Crystal; Method; Remark; Hole barrier from Al0.8125Ga0.1875N into In0.125Ga0.875N [eV]
Al0.8125Ga0.1875N/In0.125Ga0.875N on GaN(0001); ML-HSE06+SOC; this method failed a lab check; -0.6